Estimated by a model fitted to DFT

crystalline InGaZnO4, with Ga and Zn ordered in rows, nearest-neighbor pair of an O_i interstitial and potassium substituting for indium
functional: ML-HSE06
pair binding energy for a Fermi level at mid-gap: 0.66 eV